Machine-learning estimates, not calculations

F-43m GaSb(111)B on P-3m1 Ge2Sb2Te5(0001) by ML-estimated r²SCAN+rVV10 => ideal work of separation 0.47 J/m2
tetragonal Pb2ZrTiO6(100) [perovskite (110)]/cubic GaAs(100) junction by ML-estimated r²SCAN+rVV10 => ideal work of separation 1.51 J/m2